These calculated values have been blurred a little, so none is exact

Al2O3 [R-3c], vacancy-assisted S on O sites (with V_O), q = +2, corundum
functional: approximate r2SCAN
kinetic barrier to long-range diffusion (in all three dimensions): 2.74 eV

bixbyite Sc2O3, Fe on Sc moving with a neighbouring V_Sc [-3], unpaired electrons: 5
functional: approximate HSE06
migration barrier (in all three dimensions): 2.73 eV

monoclinic HfO2 [P21/c], Lu_Hf substitutional defect and Si occupying one Hf site side by side
functional: approximate HSE06
remark: the host may rearrange around Lu_Hf–Si_Hf(+1)
+1/0 thermodynamic level (from VBM): 0.66 eV

zinc-blende GaP [F-43m], Si on Ga's site next to a vacancy of Ga
functional: approximate HSE06
remark: Si_Ga–v_Ga can rearrange into a lower defect; v_Ga can rearrange into a lower defect
binding energy of the -2 complex: 1.15 eV

alpha-quartz SiO2 [P3221], nearest-neighbor pair of the Si vacancy and substitutional F on the O sublattice
functional: approximate HSE06
remark: the host may rearrange around v_Si(-2)
fixed-charge binding energy (q = -1): 5.24 eV

β-Ga2O3, Ga monovacancy and Sn substituting for Ga on neighbouring sites
functional: approximate HSE06
remark: Sn_Ga–v_Ga can rearrange into a lower defect
E_C − ε(0/-2): 2.62 eV

zinc-blende gallium antimonide, interstitial vanadium diffusion, q = +2, unpaired electrons: 3
functional: approximate r²SCAN
E_mig for 3D diffusion: 1.28 eV

GeO2, Fe_i, q = +3, rutile, unpaired electrons: 1
functional: approximate r2SCAN
remark: By the program's test, r2SCAN's top is a crossing of two electronic states, and not a smooth saddle; If the spin changes on the way, to 3 unpaired electrons, the barrier in r2SCAN in the smaller cell could be as low as 1.03 eV; If the spin changes on the way, to 5 unpaired electrons, the barrier in r2SCAN could be as low as 0.42 eV; In HSE06 the form with 5 unpaired electrons is 0.19 eV lower, and its own barrier is 0.32 eV
hopping barrier for long-range diffusion (along [0 0 1]): 1.81 eV

wurtzite GaN, complex of a B_Ga substitution and beryllium in place of one gallium atom
functional: approximate HSE06
0/-1 charge-state transition energy above the VBM: 1.55 eV

rock-salt MgO, complex of a F_O substitution and Na substituting for Mg
functional: approximate HSE06
binding energy for E_F pinned at mid-gap: 0.87 eV

tetragonal rutile SnO2, Ga on Sn's site next to N on O's site
functional: approximate HSE06
remark: Ga_Sn–N_O(+3) has rearranged away from the named sites
binding energy (Fermi level at mid-gap): 1.23 eV

4H-SiC, substitutional P on the C site and Cl substituting for C on neighbouring sites
functional: approximate HSE06
E(+3/+2) − E_VBM: 1.78 eV

cubic Y2O3 [Ia-3], Al_Y-V_O complex
functional: approximate HSE06
location of ε(0/-1) above the valence band edge: 4.8 eV

Hf0.5Zr0.5O2 in hafnia's polar orthorhombic form, with Hf and Zr in alternate (001) planes, diffusing Ar interstitials in charge state 0
functional: approximate HSE06
remark: r2SCAN's barrier changed by -0.35 eV from the smaller supercell to the larger, so it may not be converged in the cell's size
migration enthalpy (along [0 0 1]): 1.76 eV

bixbyite In2O3 [Ia-3], H interstitial directly beside one N atom in place of a host O atom
functional: approximate HSE06
binding energy when E_F lies at the conduction band's bottom: 1.5 eV

cubic diamond (C), nearest-neighbour configuration of one S atom in place of a host C atom and substitutional Sn on the C site
functional: approximate HSE06
remark: S_C–Sn_C(0) has rearranged away from the named sites; the host may rearrange around S_C–Sn_C(0); S_C–Sn_C(0) may not be converged
binding energy of the neutral pair: 0.4 eV

wurtzite AlN, complex of a single Sc atom replacing Al and one N atom in an interstitial position at nearest-neighbour separation
functional: approximate HSE06
energy of the 0/-1 transition above the valence band top: 3.19 eV

zircon (ZrSiO4), empty O lattice site next to N occupying one O site
functional: approximate HSE06
energy lowering upon pairing, N_O(+1) + v_O(+2) → N_O–v_O(+3): -0.28 eV

zinc-blende ZnS, 0 state of Se_S with a neighbouring V_S
functional: approximate HSE06
remark: The r2SCAN search in 64 sites also met a path whose top is at only about 2.9 eV; The lowest form's or the saddle's largest moves, in the smaller cell and then in HSE06, add up to over 0.8 Å, so HSE06's value is less sure
hopping barrier for long-range diffusion (in all three dimensions): 3.19 eV

BN [P63/mmc], interstitial vanadium diffusion, hexagonal, +2 charge state, unpaired electrons: 3
functional: approximate r2SCAN
barrier to migration along the (0 0 1) plane: 1.74 eV

zinc-blende ZnSe, V_Se defect and substitutional Al on the Zn site side by side
functional: approximate HSE06
+3/+1 level relative to the VBM: 0.73 eV

hafnon, HfSiO4, P_Si-V_Hf pair
functional: approximate HSE06
remark: P_Si–v_Hf(-5) may not be converged; P_Si–v_Hf can rearrange into a lower defect; some electrons of P_Si(-5) may be the host's own; P_Si(-5) may not be converged; v_Hf(-4) may not be converged
binding energy at E_F = the conduction band's bottom: -1.75 eV

hexagonal La2O3, Y occupying one La site adjacent to Ge occupying one La site
functional: approximate HSE06
remark: the host may rearrange around Ge_La–Y_La(-3)
binding energy (positive if they attract) (Ge_La(-3) + Y_La(0) → Ge_La–Y_La(-3)): 0.25 eV

CaF2 [Fm-3m], La_Ca-O_F pair
functional: approximate HSE06
energy released by the reaction La_Ca(+1) + O_F(0) → La_Ca–O_F(+1): 0.36 eV